{"formula": "monoclinic LaRh3P2", "sg": "C2/m, no. 12", "case": "neutral phosphorus vacancy, under phosphorus-rich conditions", "xc": "ML-r2SCAN", "defect formation enthalpy ΔHf [eV]": 3.29}
{"formula": "hexagonal Zr8PN2", "sg": "P6/mmm, no. 191", "case": "neutral zirconium vacancy, under zirconium-rich conditions", "xc": "ML-r2SCAN", "defect formation enthalpy ΔHf [eV]": 2.70}
{"formula": "orthorhombic NaPS", "sg": "Pnma, no. 62", "case": "neutral sodium vacancy, under sodium-rich conditions", "xc": "ML-r2SCAN", "defect formation enthalpy ΔHf [eV]": 2.88}
{"formula": "tetragonal Zr4RhCu", "sg": "P4/mmm, no. 123", "case": "neutral copper vacancy, under copper-rich conditions", "xc": "ML-r2SCAN", "defect formation enthalpy ΔHf [eV]": 1.09}
{"formula": "hexagonal AuZr4N3", "sg": "P63/mmc, no. 194", "case": "neutral nitrogen vacancy, under nitrogen-rich conditions", "xc": "ML-r2SCAN", "defect formation enthalpy ΔHf [eV]": 3.63}
{"formula": "rhombohedral Sn2Si4Te7", "sg": "R-3m, no. 166", "case": "neutral silicon vacancy, under silicon-rich conditions", "xc": "ML-r2SCAN+rVV10", "defect formation enthalpy ΔHf [eV]": -0.18}
{"formula": "tetragonal FeCr3Se6", "sg": "I41, no. 80", "case": "neutral iron vacancy, under iron-rich conditions", "xc": "ML-r2SCAN+rVV10", "defect formation enthalpy ΔHf [eV]": 1.28}
{"formula": "Sc2GeO", "sg": "R-3m", "case": "neutral O vacancy, O-rich", "xc": "ML-r2SCAN", "defect formation enthalpy ΔHf [eV]": 6.28}
{"formula": "monoclinic SbMgO3", "sg": "P21/m, no. 11", "case": "neutral oxygen vacancy, under oxygen-rich conditions", "xc": "ML-r2SCAN+U", "defect formation enthalpy ΔHf [eV]": 2.89}
{"formula": "MnZr8Te4", "sg": "I4/m", "case": "neutral Te vacancy, Te-rich", "xc": "ML-r2SCAN", "defect formation enthalpy ΔHf [eV]": 3.96}
{"formula": "Gd2SiO5", "sg": "P21/c", "case": "neutral O vacancy, O-rich", "xc": "ML-r2SCAN", "defect formation enthalpy ΔHf [eV]": 5.82}
{"formula": "rhombohedral Mg2Ag2GeTeO8", "sg": "R3, no. 146", "case": "neutral oxygen vacancy, under oxygen-rich conditions", "xc": "ML-HSE06", "defect formation enthalpy ΔHf [eV]": 2.46}
{"formula": "tetragonal distrontium iridium tetroxide", "sg": "I4/mmm, no. 139", "case": "neutral oxygen vacancy, under oxygen-rich conditions", "xc": "ML-r2SCAN", "defect formation enthalpy ΔHf [eV]": 3.15}
{"formula": "Cu2ZnSiTe4", "sg": "Pmn21", "case": "neutral Te vacancy, Te-rich", "xc": "ML-r2SCAN", "defect formation enthalpy ΔHf [eV]": 2.44}
{"formula": "orthorhombic Y2SiSe", "sg": "Cmcm, no. 63", "case": "neutral yttrium vacancy, under yttrium-rich conditions", "xc": "ML-r2SCAN", "defect formation enthalpy ΔHf [eV]": 2.17}
{"formula": "trigonal ScGaTeO6", "sg": "P321, no. 150", "case": "neutral tellurium vacancy, under tellurium-rich conditions", "xc": "ML-r2SCAN+rVV10", "defect formation enthalpy ΔHf [eV]": 11.29}
{"formula": "Mn4(NO3)2·3H2O", "sg": "C2/c", "case": "neutral Mn vacancy, Mn-rich", "xc": "ML-r2SCAN", "defect formation enthalpy ΔHf [eV]": 3.41}
{"formula": "rhombohedral Y6WO12", "sg": "R-3, no. 148", "case": "neutral yttrium vacancy, under yttrium-rich conditions", "xc": "ML-r2SCAN", "defect formation enthalpy ΔHf [eV]": 13.54}
{"formula": "monoclinic Hg2TeBr3", "sg": "P21/c, no. 14", "case": "neutral bromine vacancy, under bromine-rich conditions", "xc": "ML-r2SCAN+rVV10", "defect formation enthalpy ΔHf [eV]": 1.83}
{"formula": "Zn4CdS5", "sg": "I-4m2", "case": "neutral Cd vacancy, Cd-rich", "xc": "ML-r2SCAN", "defect formation enthalpy ΔHf [eV]": 4.05}
{"formula": "orthorhombic CoGeS2", "sg": "Pmc21, no. 26", "case": "neutral sulfur vacancy, under sulfur-rich conditions", "xc": "ML-r2SCAN+rVV10", "defect formation enthalpy ΔHf [eV]": 2.54}
{"formula": "Li4Ag11Co", "sg": "I4/mmm", "case": "neutral Li vacancy, Li-rich", "xc": "ML-r2SCAN", "defect formation enthalpy ΔHf [eV]": 1.21}
{"formula": "Zr4Si3N", "sg": "R-3m", "case": "neutral N vacancy, N-rich", "xc": "ML-r2SCAN", "defect formation enthalpy ΔHf [eV]": 3.45}
{"formula": "hexagonal Sc2In", "sg": "P63/mmc, no. 194", "case": "neutral indium vacancy, under indium-rich conditions", "xc": "ML-r2SCAN", "defect formation enthalpy ΔHf [eV]": 3.08}
{"formula": "Rb4KCuSb2", "sg": "C2/m", "case": "neutral Rb vacancy, Rb-rich", "xc": "ML-r2SCAN+rVV10", "defect formation enthalpy ΔHf [eV]": 1.24}
{"formula": "HfAg2", "sg": "Cmcm", "case": "neutral Hf vacancy, Hf-rich", "xc": "ML-r2SCAN", "defect formation enthalpy ΔHf [eV]": 1.95}
{"formula": "monoclinic NiRhO4", "sg": "P2/m, no. 10", "case": "neutral oxygen vacancy, under oxygen-rich conditions", "xc": "ML-r2SCAN", "defect formation enthalpy ΔHf [eV]": 1.21}
{"formula": "orthorhombic zinc thiogallate", "sg": "Imma, no. 74", "case": "neutral sulfur vacancy, under sulfur-rich conditions", "xc": "ML-r2SCAN+rVV10", "defect formation enthalpy ΔHf [eV]": 1.88}
{"formula": "Ti4GeC2S", "sg": "P-6m2", "case": "neutral C vacancy, C-rich", "xc": "ML-r2SCAN", "defect formation enthalpy ΔHf [eV]": 2.97}
{"formula": "hexagonal HfMnMoPtO7", "sg": "P63/mmc, no. 194", "case": "neutral platinum vacancy, under platinum-rich conditions", "xc": "ML-r2SCAN", "defect formation enthalpy ΔHf [eV]": 0.84}
{"formula": "tetragonal La2NiCaAs2O2", "sg": "P-4m2, no. 115", "case": "neutral arsenic vacancy, under arsenic-rich conditions", "xc": "ML-r2SCAN", "defect formation enthalpy ΔHf [eV]": 2.08}
{"formula": "orthorhombic Sr2Ir3P5", "sg": "Ibam, no. 72", "case": "neutral iridium vacancy, under iridium-rich conditions", "xc": "ML-r2SCAN", "defect formation enthalpy ΔHf [eV]": 1.77}